Estimates for ideal, clean interfaces

Pnma NiSi (011) grown on P4/nmm AgLaOS (001) by surrogate r2SCAN+rVV10 (remark: this method failed a lab check: work of separation) → work of separation 2 J/m²
Fm-3m CoSi<sub>2</sub> (111) grown on P6<sub>3</sub>/mmc MoSe<sub>2</sub> (0001) by surrogate r2SCAN+rVV10 (remark: this method failed a lab check: work of separation) → work of separation 0.5 J/m²
Pm-3m NbIr<sub>3</sub> (100) grown on Pm-3m VIr<sub>3</sub> (110) by surrogate r2SCAN+rVV10 → work of separation 6.1 J/m²
Pnma MoO3(100) on F-43m GaP(100) by surrogate r2SCAN+rVV10 → work of separation 0.8 J/m²
Pd (001) coating on rutile-type MgF<sub>2</sub> (110) by surrogate r2SCAN+rVV10 (remark: this method failed a lab check: a work of adhesion's change between two substrates) → work of separation 0.6 J/m²
Pm-3m TmAu (110) grown on P6<sub>3</sub>/mmc NiSb (10-11) by surrogate r2SCAN+rVV10 → work of separation 2.6 J/m²
I4/mcm Fe<sub>2</sub>B (001) grown on R-3m LiPb (11-20) by surrogate r2SCAN+rVV10 → work of separation 2.1 J/m²
Fm-3m Ir<sub>2</sub>P (110) grown on Ia-3 Gd<sub>2</sub>O<sub>3</sub> (110) by surrogate r2SCAN+rVV10 (remark: this method failed a lab check: work of separation) → work of separation 1.7 J/m²
Pn-3m Cu<sub>2</sub>O (110) grown on P4/nmm BaZrN<sub>2</sub> (001) by surrogate r2SCAN+rVV10 → work of separation 2.2 J/m²
I4/mmm Pt<sub>2</sub>Si (112) grown on Ia-3 Pr<sub>2</sub>O<sub>3</sub> (110) by surrogate r2SCAN+rVV10 (remark: this method failed a lab check: work of separation) → work of separation 1.8 J/m²
Fm-3m Pb(111) on F-43m InSb(110) by surrogate r2SCAN+rVV10 (remark: this method failed a lab check: work of separation) → work of separation 0.7 J/m²
Pm-3m ScPd3(111) on Pnma LaRhO3(110) by surrogate r2SCAN+rVV10 (remark: this method failed a lab check: work of separation) → work of separation 3 J/m²